{"compound": "GdAs5", "space_group": "P21/m", "system": "(010) facet, from the bulk band edges", "method": "ML-r²SCAN", "E_vac − E_CBM [eV]": 4.36}